Surrogate-model predictions

estimated r2SCAN+rVV10 gives P63/mmc PtSb(10-11) on F-43m GaP(110) (remark: this method failed a lab check: work of separation) a work of separation W_sep of 1.36 J/m^2.
estimated r2SCAN+rVV10 gives Co(110) (Fm-3m) on top of Sc3InN(111) (Pm-3m) a work of separation W_sep of 3.69 J/m^2.